Machine-learning estimates, not calculations

Calculations on a Hf-site vacancy complexed with Al replacing Hf in monoclinic HfO2 with ML-DFT-HSE06 yield a binding energy (positive if they attract) (Al_Hf(-1) + v_Hf(-2) → Al_Hf–v_Hf(-3)) of 0.76 eV.